Properties predicted by machine learning.

RbKBeI$_{4}$ [#11] by ML-r2SCAN+rVV10 => hole effective mass 1.16 m₀
BiFeO$_{3}$ [#14] by ML-HSE06 => ion-clamped dielectric constant 6.02
glassy La-Ta-Mg-O (cation ratio La:Ta:Mg = 73:20:7) by ML-r2SCAN+rVV10 (remark: a learned potential made the glass) => density (d) 6.64 g/cm^3
Hf$_{3}$Sc$_{10}$Ni$_{2}$Sn$_{3}$Ru$_{6}$ [#10] by ML-r2SCAN => plasma frequency 2.65 eV